All results below come from a machine-learned surrogate that estimates what the named method would give; none is a calculation or measurement. Some random noise has been added.

ML-estimated r²SCAN predicts the film-substrate work of separation (including relaxation, with the impurity remaining on the surface where it is more stable) for Ag(111)/Ti5Si3(10-10) with 1.05 ML of boron between film and substrate (remark: not checked against measurements) to be 1.5 J m-2.
The ML-estimated HSE06 sequential binding energy (energy with which the preformed neutral cluster holds one further neutral interstitial) for a single As2V defect in diamond-cubic Ge (Fd-3m) with the N_i defect attached is 2.0 eV.
Within the ML-estimated r²SCAN approximation, the work of separation (relaxed, with the impurity staying on whichever surface gives the lower energy) for the Ir(001)/LiYF4(112) boundary decorated with boron impurities at 2.1e14 cm⁻² (remark: not checked against measurements) takes the value 0.48 J m-2.
In the case of the Sc–Hf complex (Sc_Ga–Hf_Ga) in wurtzite GaN, the binding energy Eb for neutral pair from neutral constituents (positive = bound) from ML-estimated HSE06 is 1.1 eV.
ML-estimated r²SCAN puts the bulk-to-interface transfer energy (dopant energy at the best interface site minus that in the semiconductor) for the Sc_i defect at the interface between Pt3In and Si(110) (remark: an idealized interface) at -2.6 eV.
Next is W(110) bonded to MoSi2(101) with chlorine at a dose of 1.2e15 cm^-2 in between (remark: this method has passed no lab check, and failed one on pairs that react), where ML-estimated r²SCAN+rVV10 puts the work of adhesion (energy per area to part the interface into relaxed surfaces, leaving the impurity where the energy is lower) at 1.13 J m-2.
For reference, the ML-estimated HSE06 association energy (neutral pair from neutral constituents, positive means attraction) for the B-Ta pair (B_{i}–Ta_{Si}) in diamond cubic silicon is 2.0 eV.
Entry for the Os(0001)/MoN(0001) junction incorporating a sheet density of 9.4e14 sulfur atoms per cm² (remark: not checked against measurements): ML-estimated r²SCAN relaxed separation work (lower of the values for leaving the impurity on the film or on the substrate) = 1.2 J m-2.
We report the ML-estimated r²SCAN work of separation (relaxed separated slabs minus the joined interface, per unit area, with the impurity on its preferred side) for Re(0001) bonded to MgO(110) with a sheet density of 1.0e15 carbon atoms per cm² in between (remark: not checked against measurements) as about 2.34 J m-2.
For hydrogen at an interstitial site bound to a vacancy with four Sn on neighbouring lattice sites in Ge, the ML-estimated HSE06 attachment energy (one extra neutral interstitial joining a neutral cluster, positive if bound) is 1.27 eV.
With ML-estimated r²SCAN, the interfacial segregation energy for Mg on Si(110) with gallium substituting for Si at the interface (remark: an idealized interface) is -1.00 eV.
The short answer is that the ML-estimated r²SCAN interface segregation energy for an interstitial boron atom at the interface between WGe2 and Si(111) (remark: an idealized interface) is -4.07 eV.
When substitutional Au paired with substitutional Y in Ge is treated with ML-estimated HSE06, the binding energy (positive if they attract) (between neutral defects) is 1.66 eV.
Entry for a layer of Rh(111) on a substrate of LaPO4(010) with an amount of manganese equivalent to 3/4 ML sandwiched between them (remark: this method failed a lab check: a work of adhesion's change between two substrates): ML-estimated r²SCAN+rVV10 work of adhesion (energy per area to part the interface into relaxed surfaces, leaving the impurity where the energy is lower) = about 1.2 J m-2.
System: Mn on Si's site next to Te on Si's site in diamond cubic Si (Fd-3m); functional: ML-estimated HSE06; binding energy (positive if they attract) (between neutral defects): about 2.39 eV.
For Hf(0001) on polar orthorhombic hafnia-type ZrO2(210) with 6.9e14 fluorine atoms per square centimetre trapped beneath the film (remark: this method failed a lab check: a work of adhesion's change between two substrates), the ML-estimated r²SCAN+rVV10 relaxed film-substrate work of separation is about 1.0 J m-2.
The binding energy Eb (neutral pair from neutral constituents, energy released on pairing) that ML-estimated HSE06 assigns to the C_Hf-Sᵢ complex in zircon-type HfSiO₄ is about 3.4 eV.
Modelling the zinc–vacancy complex (ZnMo–VS) in molybdenite (MoS$_2$) (P6$_3$/mmc) with ML-estimated HSE06, one finds that the binding energy (positive if they attract) (between neutral defects) is 2.06 eV.
